Surrogate-model predictions

At the ML-r²SCAN+rVV10 level, Pt(111) on top of CrB-type TaB(101) (remark: this method has passed no lab check, and failed one on pairs that react) shows an interfacial cleavage energy of 5.15 J/m^2.

According to ML-r²SCAN+rVV10, Ti$_5$Al$_2$C$_3$(0001)/GdGaO$_3$(110) (remark: this method failed a lab check: work of separation) has a work of separation (WoS) of 3.27 J/m^2.

At the ML-r²SCAN+rVV10 level, Ta$_2$C(01$\bar{1}$1)/Al(100) shows a work of separation (WoS) of 3.11 J/m^2.

At the ML-r²SCAN+rVV10 level, P63/mmc Ti3Al(0001) on P6/mmm SrAg5(0001) shows a work of separation (WoS) of 2.84 J/m^2.